1. SiO2-Y2O3-B2O3 glass (molar ratio 66.7:24.7:8.7): ML-r2SCAN with HSE06's shift (remark: a learned potential made the glass; this method failed a lab check) predicted Tauc optical gap 6.48 eV